ML estimates for real and hypothetical materials (not simulated directly):

ML-r2SCAN with HSE06 band edges predicts that ZrMo2 on β-Ga2O3(010) (remark: this method failed a lab check) has an n-SBH of 0.3 eV.